Rough figures, taken from calculations and perturbed at random.

Density functional theory with approximate r²SCAN puts the maximum saddle-point energy of jumps in which the solute moves for diffusion of platinum-site silver via platinum vacancies in platinum at 0.64 eV.
Our approximate r²SCAN+rVV10 with HSE06 band edges estimate of the hole barrier height for a P6₂22 NbSi₂(0001) contact to P6₃/mmc K₃As(0001) (remark: this method failed a lab check: a barrier's change between two metals on one substrate) is 1.00 eV.
At the approximate r²SCAN (VASP, relaxed, force limit: 0.01, spin orbit: False) level, the impurity segregation energy from the bulk for indium replacing silicon at site 1 (surrounded by 3 Ge and 1 Si) in atomic layer 3 of sample 4 of an amorphous Ti₀.₅₀(Si,Ge)0.50 contact on Si₀.₅Ge₀.₅ is about -0.41 eV.
Approximate r²SCAN+rVV10 with HSE06 band edges puts the hole barrier height for a P6₃/mmc Nb₄AlC₃(0001) contact to F-43m BN(110) (remark: this method failed a lab check: a barrier's change between two metals on one substrate) at 2.33 eV.
